Estimated by a model fitted to DFT

Compound  Theory  Remark  Result
F$\bar{4}$3m ZnS(111)A/Fm$\bar{3}$m BaF$_2$(111) interface  estimated r2SCAN+rVV10  -  work of interfacial separation 0.5 J m-2
Au(001) on top of NaTaO$_3$(120) (orthorhombic perovskite structure)  estimated r2SCAN+rVV10  this method failed a lab check: a work of adhesion's change between two substrates  work of separation (WoS) 0.6 J m-2
Fd-3m PrMg2(100) on P4/nmm NaMgAs(101)  estimated r2SCAN+rVV10  this method failed a lab check: work of separation  work of interfacial separation 1.2 J m-2
P63mc Ru7B3(0001) on Fm-3m Co(111)  estimated r2SCAN+rVV10  -  work of interfacial separation 4.7 J m-2
P4$_2$/mnm MgTa$_2$O$_6$(100)/Fm$\bar{3}$m Rb$_2$O(100) interface  estimated r2SCAN+rVV10  -  work of interfacial separation 0.6 J m-2
P6$_3$/mmc Er(0001)/I4/mmm La$_2$BiO$_2$(103) interface  estimated r2SCAN+rVV10  -  work of interfacial separation 2 J m-2
I4/mmm Bi2O2Te(112) on R3m GeTe(11-20)  estimated r2SCAN+rVV10  -  work of interfacial separation 0.5 J m-2
Pm$\bar{3}$m ScPt$_3$(100)/P6/mmm SrPd$_5$(0001) interface  estimated r2SCAN+rVV10  -  work of interfacial separation 4 J m-2
I4/mmm MoSi$_2$(101)/Immm Nb$_3$B$_4$(001) interface  estimated r2SCAN+rVV10  -  work of interfacial separation 4.1 J m-2
Pm$\bar{3}$m TmAu(110)/I4/m Ba$_2$CaWO$_6$(112) interface  estimated r2SCAN+rVV10  this method failed a lab check: work of separation  work of interfacial separation 1.9 J m-2
P$\bar{3}$m1 Sb$_2$Te(0001)/F$\bar{4}$3m AlP(110) interface  estimated r2SCAN+rVV10  this method failed a lab check: work of separation  work of interfacial separation 0.4 J m-2
Pm$\bar{3}$m LaCd(100)/P$\bar{6}$m2 MoC(11$\bar{2}$0) interface  estimated r2SCAN+rVV10  -  work of interfacial separation 3.1 J m-2
Fm$\bar{3}$m KH(100)/I$\bar{4}$m2 KGa$_3$(112) interface  estimated r2SCAN+rVV10  -  work of interfacial separation 0.5 J m-2
C2/m Nb$_2$Se(100)/Cmcm CrB(021) interface  estimated r2SCAN+rVV10  -  work of interfacial separation 3.5 J m-2
P6$_3$mc BeO(10$\bar{1}$0)/Pbam Ca$_2$SnO$_4$(010) interface  estimated r2SCAN+rVV10  -  work of interfacial separation 1.1 J m-2
Pt$_3$Sn(111) on top of TiN(001) (rock salt structure)  estimated r2SCAN+rVV10  this method has passed no lab check, and failed one on pairs that react  work of separation (WoS) 2.1 J m-2
P6/mmm YSi2(10-10) on Pm-3m KMgH3(100)  estimated r2SCAN+rVV10  this method failed a lab check: work of separation  work of interfacial separation 0.5 J m-2
P$\bar{3}$m1 PtSe$_2$(0001)/Fd$\bar{3}$m LaPt$_2$(110) interface  estimated r2SCAN+rVV10  -  work of interfacial separation 1.4 J m-2
Pm-3m ScAl3(100) on Fm-3m La(100)  estimated r2SCAN+rVV10  -  work of interfacial separation 2.4 J m-2
Pm$\bar{3}$m LaSn$_3$(100)/Fm$\bar{3}$m ErSb(100) interface  estimated r2SCAN+rVV10  -  work of interfacial separation 1.1 J m-2
Pm$\bar{3}$m PrCd(110)/Pm$\bar{3}$m AuZn(111) interface  estimated r2SCAN+rVV10  -  work of interfacial separation 2.4 J m-2
I4/mmm Y$_2$BiO$_2$(001)/Fm$\bar{3}$m InTe(100) interface  estimated r2SCAN+rVV10  -  work of interfacial separation 2 J m-2
P$\bar{4}$2$_1$c Pd$_4$S(110)/Pm$\bar{3}$m YZn(100) interface  estimated r2SCAN+rVV10  -  work of interfacial separation 4.6 J m-2
Pm-3m YbIn(110) on P213 RuSi(110)  estimated r2SCAN+rVV10  this method failed a lab check: work of separation  work of interfacial separation 2.8 J m-2
Pm$\bar{3}$m YMg(111)/Fm$\bar{3}$m Cu(111) interface  estimated r2SCAN+rVV10  -  work of interfacial separation 2.4 J m-2
Ir(001) on top of Mo$_2$N(001) (anti-anatase structure)  estimated r2SCAN+rVV10  this method has passed no lab check, and failed one on pairs that react  work of separation (WoS) 4.6 J m-2
Pm$\bar{3}$m TbMg(110)/Pm$\bar{3}$m HfRu(110) interface  estimated r2SCAN+rVV10  -  work of interfacial separation 3 J m-2
Cmcm YGe(010)/Cmcm VB(111) interface  estimated r2SCAN+rVV10  -  work of interfacial separation 3 J m-2
P6$_4$22 TaSi$_2$(0001)/Cmcm LaRh(010) interface  estimated r2SCAN+rVV10  -  work of interfacial separation 2.7 J m-2
I4/m Zr$_5$Te$_4$(110)/P6$_3$mc AlN(10$\bar{1}$0) interface  estimated r2SCAN+rVV10  this method failed a lab check: work of separation  work of interfacial separation 1.1 J m-2
Fm$\bar{3}$m PtIn$_2$(111)/P$\bar{3}$m1 ThCu$_2$P$_2$(0001) interface  estimated r2SCAN+rVV10  this method failed a lab check: work of separation  work of interfacial separation 1.2 J m-2
I4/mmm Na$_4$OI$_2$(001)/P4/nmm BaHfN$_2$(001) interface  estimated r2SCAN+rVV10  -  work of interfacial separation 0.3 J m-2